Estimates, from a fitted model

Columns: ML-estimated energy of formation [eV per atom]; ML-estimated highest phonon frequency [cm-1]
W0.5Nb0.5O2.941 -2.45, 1000
InHoTe2 -1.07, 150
PtSe -0.32, 270
NiN0.182O0.728 -0.91, 620
MoF2 -2.21, 500
Ce6K8Se3Br4O8 -2.68, 460
BiS0.31Se0.69I -0.37, 260
Rb2Si3 -0.14, 530
Co3Si2 -0.44, 440
SiTe3 -0.11, 400
gallium oxide bromide -1.71, 770
Ga2KBr7 [P2_1/c] -1.28, 300
Ag2Tl3I5 -0.51, 110
Rh3K5F14 -2.47, 580
Rb6NdTe3I21 -0.93, 170
Cu3Ti -0.08, 280